compound; space group; case; method; remark; result
PtSn/CdSe(0001) stack; -; -; ML-r2SCAN; -; interfacial energy per unit area (γ_int) 0.8 J/m²
a-Ta₀.₆₂Te₀.₁₅La₀.₁₅Bi₀.₀₈O₂.₁₉₅; -; -; ML-r2SCAN+rVV10; a learned potential made the glass; ΔE_f -2.8 eV/atom
Ta₂Ir₅GaB₂; C2/m; -; ML-r2SCAN; -; formation energy from the elements -0.6 eV/atom
Fm-3m NaCl(100) on P4bm Ba2TiSi2O8(100); -; -; ML-r2SCAN+rVV10 with HSE06 band edges; -; valence band offset ΔE_v (positive if lower in Ba₂TiSi₂O₈) 0.3 eV
Al₀.₀₆₂₅Ga₀.₉₃₇₅As₀.₃₁₂₅P₀.₆₈₇₅/Al₀.₁₂₅Ga₀.₈₇₅As₀.₈₁₂₅Sb₀.₁₈₇₅, strained to In₀.₆₂₅Ga₀.₃₇₅P (110); -; -; ML-HSE06 + SOC; this method failed a lab check; conduction band offset ΔE_c (positive if lower in Al₀.₀₆₂₅Ga₀.₉₃₇₅As₀.₃₁₂₅P₀.₆₈₇₅) 0.0 eV
MoSSe monolayer (S side down) on a Td-MoTe₂ electrode; -; -; ML-r2SCAN+rVV10; -; unrelaxed work of adhesion 0.3 J/m²
fcc Al(111)/tetragonal CdZnTe₂(100) [zincblende (110)] contact; -; -; ML-r2SCAN+rVV10 with HSE06 band edges; this method failed a lab check; Schottky barrier to the conduction band 0.7 eV
Ca3CuNi4(SeO4)8; P-1; (112) surface; ML-r2SCAN+U; -; ionization potential (IP) 7.5 eV
La₀.₅Y₀.₅Ga₀.₅Lu₀.₅O₃/BaTiO₃, strained to SrZrO₃ (001); -; -; an ML model of a dielectric-dependent hybrid + SOC; this method failed a lab check; valence band offset ΔE_v (positive if lower in BaTiO₃) -0.2 eV
HfPd₇Sb₂; I4/mmm; -; ML-r2SCAN; -; shear modulus G 47 GPa
amorphous Y51Sb49 oxide; -; -; ML-r2SCAN; a learned potential made the glass; predicted E_g including tail states 3.2 eV
Sr₀.₅Ca₀.₅SnO₃/NaSbO₃, strained to SrHfO₃ (001); -; -; an ML model of a dielectric-dependent hybrid + SOC; this method failed a lab check; valence band offset ΔE_v (positive if lower in NaSbO₃) -0.2 eV
Rh₂IrTe₆; C2/m; neutral vacancy on the Rh sublattice, at the Rh-rich extreme; ML-r2SCAN; -; defect formation enthalpy ΔH_f 2.2 eV
a-Ta₀.₈₂Zr₀.₁₈O₂.₄₁; -; -; ML-r2SCAN+rVV10; a learned potential made the glass; Young modulus 97 GPa
a-B₀.₅Si₀.₂₆Ba₀.₂₄O₁.₅₁; -; -; ML-r2SCAN+rVV10; a learned potential made the glass; density (d) 3.3 g cm⁻³
Nb₂AlPt(100) surface; P4/mmm; -; ML-r2SCAN; -; work function φ 4.2 eV
a-Sn₀.₅₆Hf₀.₂₃In₀.₁₅Zn₀.₀₆O₁.₈₆₅; -; -; ML-r2SCAN+rVV10; a learned potential made the glass; density (d) 7.3 g cm⁻³
WSSe monolayer (S side down) on a TiN(100) electrode; -; -; ML-r2SCAN+rVV10; -; unrelaxed work of adhesion 0.7 J/m²
P63mc CdSe(11-20) on P63/mmc WS2(0001), fit 2; -; -; ML-r2SCAN+rVV10 with HSE06 band edges; -; valence band offset ΔE_v (positive if lower in WS₂) -0.6 eV
WS₂ monolayer on a ZrTe₂ electrode; -; -; ML-r2SCAN+rVV10 with HSE06 band edges; this method failed a lab check; Schottky barrier to the conduction band 1.2 eV
α-In₂Se₃ monolayer (octahedral In down) on a Cd(0001) electrode; -; -; ML-r2SCAN+rVV10; -; unrelaxed work of adhesion 0.6 J/m²
C₁₆H₁₂Mn₃N₂O₁₆; P1̄; -; ML-HSE06; -; predicted E_g 2.6 eV
tetragonal CdAs₂(100) with a rhombohedral MnTiO₃(0001) overlayer; -; -; ML-r2SCAN+rVV10; this method failed a lab check; ideal work of separation 0.8 J/m²
a-As₂₉Ga₁₀Ge₁₅Te₄₆; -; -; ML-r2SCAN+D3; a learned potential made the glass; predicted energy gap excluding band tails 1.1 eV